At the ML-DFT (r2SCAN) level, a-HfO₂ covered by ZrSc, with 4.5 interfacial O atoms per nm² (remark: a learned potential made the glass) shows a work per unit area to separate the interface without relaxation of 3.88 J/m2.

At the ML-DFT (r2SCAN) level, the (100) surface of Sr2Pt in Pnma shows a surface energy γ of 0.51 J/m2.